These notes report only estimates from a machine-learned model of what the named methods would give, not calculations or measurements. Some random noise has been added.

For an interface holding 9.9 O atoms per square nanometre between Os(0001) and ZnO(10-10) (wurtzite structure) (remark: this method failed a lab check: a work of adhesion's change between two substrates), we find the ML-r2SCAN+rVV10 separation energy per unit area (after relaxation, impurity kept on the side that minimizes the energy) to be 0.7 J/m2.
The entry for the Co(0001)-on-fluorite-type ThO2(111) interface carrying B impurities at 1.1e15 cm⁻² (remark: not checked against measurements) records the ML-r2SCAN work of separation (relaxed separated slabs minus the joined interface, per unit area, with the impurity on its preferred side) as 1.56 J/m².
ML-r2SCAN interfacial work of separation for Ag(001) bonded to delafossite-type PdCoO2(01-12) with 4.6e14 O atoms per square centimetre in between (remark: not checked against measurements): 1.1 J/m2.
In ML-r2SCAN, the interfacial work of separation (both surfaces relaxed, impurity retained by the one that binds it more strongly) associated with a film of Fe(110) on ZnF2(110) (rutile structure) with B impurities at 9.7e14 cm⁻² at the interface (remark: not checked against measurements) is 0.0 J/m2.
Turning to the Sn(100)/FeB-type TiSi(001) boundary decorated with O at 5.7 atoms per nm² (remark: this method has passed no lab check, and failed one on pairs that react), the ML-r2SCAN+rVV10 interfacial work of separation (both surfaces relaxed, impurity retained by the one that binds it more strongly) amounts to 1.0 J/m2.
When the Cr(110)/rock salt-type NaF(001) interface after the addition of Cl at a dose of 8.0e14 cm^-2 (remark: not checked against measurements) is treated with ML-r2SCAN, the relaxed work of separation (cost per unit area of detaching the film, with the impurity on the more favourable face) is 0.1 J/m².
When Mo(110)/BaO-ended BaTiO3(001) (cubic perovskite structure) with 12.6 atoms/nm² of O between film and substrate (remark: this method failed a lab check: a work of adhesion's change between two substrates) is treated with ML-r2SCAN+rVV10, the impurity-modified work of separation is 1.13 J/m2.
Q: What is the ML-r2SCAN+rVV10 relaxed separation energy per unit area for anti-CdI2-type Nb2C(01-12) covered first with 11.3 Al atoms per square nanometre and then with Au(001) (remark: this method has passed no lab check, and failed one on pairs that react)? A: about 3.9 J/m².
